Estimates for ideal, clean interfaces

crystal & theory & remark & interfacial work of separation [J m-2] \\
\hline
Fm-3m NaI(100)/Fm-3m PbS(100) & estimated r²SCAN+rVV10 & - & 0.2 \\
Fm-3m Al(100)/Fm-3m MnSe(100) & estimated r²SCAN+rVV10 & this method failed a lab check: work of separation & 1 \\
Im-3m W(110) on Pnnm CuSe2(101) & estimated r²SCAN+rVV10 & - & 3.4 \\
R-3m PdCoO$_2$(0001)/Im-3m Cs(110) & estimated r²SCAN+rVV10 & - & 2.4 \\
Cmcm NiB(010) on P4/mmm TiAlN2(001) [rock salt (100)] & estimated r²SCAN+rVV10 & - & 3.6 \\
I-42d CaGeN$_2$(001)/Fm-3m SrTe(100) & estimated r²SCAN+rVV10 & - & 0.8 \\
Pm-3m TmAu(100) on Pm-3m VTc(100) & estimated r²SCAN+rVV10 & - & 3.7 \\
P-3m1 Sb$_2$Te(0001)/R-3m RbSmS$_2$(0001) & estimated r²SCAN+rVV10 & this method failed a lab check: work of separation & 0.2 \\
P63/mcm Zr5Si3(0001) on P63/mmc PtSb(10-11) & estimated r²SCAN+rVV10 & - & 3.7 \\
Pm-3m HfRu(100)/Fm-3m LaSe(100) & estimated r²SCAN+rVV10 & - & 2.6 \\
P6/mmm TiB$_2$(10-12)/C2/m BaBiO$_3$(10-1) & estimated r²SCAN+rVV10 & this method failed a lab check: work of separation & 4.3 \\
Im-3m Na(111)/P6$_3$/mmc WSe$_2$(0001) & estimated r²SCAN+rVV10 & this method failed a lab check: work of separation & 0.6 \\